{"formula": "Hf7AlCo9Sn7Rh7", "sg": "P3m1, trigonal", "xc": "ML-r2SCAN meta-GGA", "ε2^inter(1 eV)": 14.2}
{"formula": "Hg3Ga7", "sg": "C2/m, monoclinic", "xc": "ML-r2SCAN meta-GGA", "ε2^inter(1 eV)": 69}
{"formula": "SiZnCu", "sg": "P-62m, hexagonal", "xc": "ML-r2SCAN meta-GGA", "ε2^inter(1 eV)": 31.7}
{"formula": "La3Ni2Al3", "sg": "C2/m, monoclinic", "xc": "ML-r2SCAN meta-GGA", "ε2^inter(1 eV)": 37.6}
{"formula": "MgCo2Sn2", "sg": "Pmmn, orthorhombic", "xc": "ML-r2SCAN meta-GGA", "ε2^inter(1 eV)": 29.9}
{"formula": "Sr4MgZn", "sg": "P4/mmm, tetragonal", "xc": "ML-r2SCAN meta-GGA", "ε2^inter(1 eV)": 22.1}
{"formula": "YPtCuAl2", "sg": "I4mm", "xc": "ML-r2SCAN meta-GGA", "ε2^inter(1 eV)": 33.2}
{"formula": "Pd3Te2", "sg": "Ibam, orthorhombic", "xc": "ML-r2SCAN meta-GGA", "ε2^inter(1 eV)": 37.1}
{"formula": "Hf6PtIn2", "sg": "P-62m, hexagonal", "xc": "ML-r2SCAN meta-GGA", "ε2^inter(1 eV)": 21.1}
{"formula": "Hf3Sb", "sg": "Cmcm, orthorhombic", "xc": "ML-r2SCAN meta-GGA", "ε2^inter(1 eV)": 32.3}
{"formula": "La2Zn4In3Pd", "sg": "P-4m2, tetragonal", "xc": "ML-r2SCAN meta-GGA", "ε2^inter(1 eV)": 29.5}
{"formula": "CoIrPd2", "sg": "R3m, rhombohedral", "xc": "ML-r2SCAN meta-GGA", "ε2^inter(1 eV)": 65}